Machine-learning estimates, not calculations

Task: estimate the ML-estimated HSE06 hybrid DFT result for Si-site C neighboring Si-site Fe in alpha-quartz silica (space group P3₂21, No. 154) (remark: shallow levels aren't counted).
Answer: transition level above valence band (+1/0) 0.99 eV